Approximate values from a learned model (not first-principles results):

We ran ML-r2SCAN on the point defect V_Se^0 in monoclinic Ag4Cs3K3La6Po4Se4 in P21/m, #11 (Se-rich limit) and found that its formation energy is 5.0 eV.

When triclinic Cu2MoSe4 in P-1, #2 is calculated with ML-r2SCAN+rVV10, the hole mass is 1.1 m_e.

We ran ML-r2SCAN on the point defect V_Al^0 in rhombohedral Al3Ga4InP8 in R3m, #160 (Al-rich limit) and found that its formation energy is 5.1 eV.

When Li3Ac2IO7 in C2 is calculated with ML-HSE06, the predicted band gap is 4.0 eV.

When amorphous SiO2/HfO2 with an oxide layer of 75% Cs and 25% W is calculated with ML-r2SCAN (remark: a learned potential made the glass; this method failed a lab check; the HfO2 is largely crystalline), the threshold shift is -1.72 V.

When CuZn(110) on LaOBr(001) (matlockite structure) is calculated with ML-r2SCAN+rVV10 with HSE06 band edges, the electron barrier is 1.9 eV.

We ran ML-r2SCAN on the interface between YIr2 and InGaP2 (110) and found that its interface energy is 0.2 J/m².

We ran ML-r2SCAN on rhombohedral GeHfSb3Ti3Zn4 in R3m, #160 and found that its phonon-limited resistivity at 300 K is 62 μΩ cm.